Machine-learning estimates, not calculations

compound, functional, remark, result
SrTiO₃ (100) [Pm3̄m]/K₂Pt (111) [Fm3̄m] interface, estimated r2SCAN+rVV10, -, separation work 0.66 J m-2
KPrO₂ (0001) [R3̄m]/BaCO₃ (001) [Pnma] interface, estimated r2SCAN+rVV10, -, separation work 0.81 J m-2
Pt (100) [Fm3̄m]/PtGeSe (010) [Pca2₁] interface, estimated r2SCAN+rVV10, this method failed a lab check: work of separation, separation work 2.3 J m-2
SrMg (110) [Pm3̄m]/CuAl (001) [C2/m] interface, estimated r2SCAN+rVV10, -, separation work 2.32 J m-2
ZnTe (100) [F4̄3m]/Rb₂PtC₂ (101̄0) [P3̄m1] interface, estimated r2SCAN+rVV10, -, separation work 0.35 J m-2
N-terminated Ta₂N (0001) (ε-Fe2N structure) covered by Ga (010), estimated r2SCAN+rVV10, "this method has passed no lab check, and failed one on pairs that react", ideal work of separation (W_sep) 1.58 J m-2
RuAl (100) [Pm3̄m]/RbI (110) [Fm3̄m] interface, estimated r2SCAN+rVV10, this method failed a lab check: work of separation, separation work 0.89 J m-2
Rh₂P (111) [Fm3̄m]/YB₆ (111) [Pm3̄m] interface, estimated r2SCAN+rVV10, -, separation work 2.18 J m-2